Approximate values: calculated results with some random noise added.

If you need the work of adhesion Wad for rigid separation for largely disordered Ti₃Cd on top of a-ZrO₂, with 7 O/nm² at the interface (remark: a learned potential made the glass), approximate r²SCAN gives about 3.98 J m-2.
For reference, the approximate r²SCAN energy at the top of the highest solute-atom jump for migration of the Cl(O)–V(O) pair in TiO₂ (#141, anatase, triply positive) (remark: The r2SCAN search in 96 sites also met a path whose top is at only about 1.5 eV) is 0.85 eV.
Method: approximate r²SCAN+rVV10; property: work of adhesion W_adh for rigid separation; structure: the PtTe/ML WSe₂ contact; value: about 0.70 J m-2.
The approximate r²SCAN+rVV10 with HSE06 band edges prediction for the valence band offset Ev(film) − Ev(substrate) of P-4m2 Si3Ge(110) [diamond structure (100)] on Fm-3m Li2Te(111) is about 0.82 eV.
The approximate HSE06 pair binding energy (neutral pair from neutral constituents, > 0 is attractive) for F incorporated on the O sublattice complexed with H in an interstitial position in alpha-quartz SiO₂ (#154) (remark: the host may rearrange around F_O(0)) is 4.2 eV.
Question: For the CaZrO₃/CaHfO₃ interface, strained to CaZrO₃ (001), what is the valence band offset Ev(first layer) − Ev(second layer) in approximate dielectric-dependent hybrid + spin-orbit coupling? Answer: about -0.23 eV.
According to approximate r²SCAN (VASP, relaxed, force limit: 0.01), the segregation energy E_seg from the bulk for the Ga-on-Ge substitution with 7 Ti and 1 Ge neighbours in the film of the a-Ti₀.₅₀Ge₀.₅₀-on-Ge contact (site 7, sample 1) equals 0.47 eV.
For the migration barrier within the (0 0 1) plane for Pd migration by the interstitial mechanism in BN (P63/mmc, hexagonal, charge 0), the approximate HSE06 value is about 0.03 eV.
The short answer is that the approximate r²SCAN with HSE06 band edges φBn for the PdCu₃/GaN(0001) metal-semiconductor junction (remark: this method failed its lab check) is about 1.64 eV.
With approximate r²SCAN+rVV10, the work of separation W_sep for Pmmn CuTe(001) on I4/mmm Ba2ZrS4(001) (remark: this method failed a lab check: work of separation) is about 0.36 J m-2.
In the approximate r²SCAN description of the In₀.₅Al₀.₅P/In₀.₅Ga₀.₅P(001) heterojunction with an interfacial H interstitial (1.55 × 10¹⁴ atoms per square centimeter), the energy change on moving from the main interface site to an interstitial site in the interior of In₀.₅Al₀.₅P is about 0.08 eV.
For a system consisting of the Si₀.₅Ge₀.₅/Ge(001) heterojunction with an interfacial Ge or Si atom replaced by As (1.55 × 10¹⁴ atoms per square centimeter) (remark: the alloy is an ordered stand-in), the approximate r²SCAN energy of segregation to the interface from within Si₀.₅Ge₀.₅ is 0.0 eV.
Within the approximate HSE06 approximation, the pair binding energy (neutral pair from neutral constituents, > 0 is attractive) for Al incorporated on the Zn sublattice complexed with the Zn vacancy in ZnGaInO₄ (#10, chemically ordered alloy) (remark: the host may rearrange around v_Zn(0)) takes the value about 2.15 eV.
Property: metastable (2-/3-) level relative to the valence band maximum; system: O on N's site next to Si on N's site in beta-Si3N4 (P63/m); approximate HSE06 value: 6.57 eV.
For Sn incorporated on the Hf sublattice complexed with the O vacancy in monoclinic HfO₂ (#14), we find the approximate r²SCAN pair binding energy (Sn(Hf)[0] + V(O)[2+] -> (Sn(Hf)–V(O))[2+], > 0 is attractive) to be about 0.3 eV.
